compound	space group	method	remark	result
Fm-3m LiCl(100) on P-4m2 InGaSb2(100) [zincblende (110)]	-	ML-r2SCAN+rVV10	this method failed a lab check	work of separation 0.18 J/m^2
As2CdSeO6	P4122, no. 91	ML-HSE06	-	estimated bandgap 4.30 eV